Neural-network predictions for known or invented materials:

formula  symmetry  method  shear modulus G [GPa]
SrCu2O3  Immm  ML-DFT-PBEsol  55
BaSr₄MoN₄ (barium strontium molybdenum nitride)  #164  ML-DFT-r2SCAN  12.0
CuGa₃InO₃Y₂  #9  ML-r2SCAN+U  40.8
SnB12Cl12  R3  ML-DFT-r2SCAN  3.97
FeIrB (iron iridium boride)  #2  ML-DFT-r2SCAN  92
intermetallic CaTa₁₁  #141  ML-DFT-r2SCAN  44.0
intermetallic Zr₃Mn₂Ag  #123  ML-DFT-r2SCAN  34.5
CaMg2ZnIn2Si  P222  ML-DFT-r2SCAN  28.1
SrTl8CdO14  Cm  ML-DFT-r2SCAN  30.4
MnV8As3S4O12  Fd-3m  ML-DFT-r2SCAN  51
InSe₂ (indium selenide)  #136  ML-DFT-r2SCAN  16.0
MnO₄Te  #7  ML-r2SCAN+U  67
PdSe (palladium selenide)  #194  ML-DFT-r2SCAN  21.5
Ni2TiTe3  P21/m  ML-r2SCAN+rVV10  17.3
In₅Ge₃ (indium germanide)  #139  ML-DFT-r2SCAN  10.0
MnAlSnGe (manganese aluminum tin germanide)  #4  ML-DFT-r2SCAN  41.6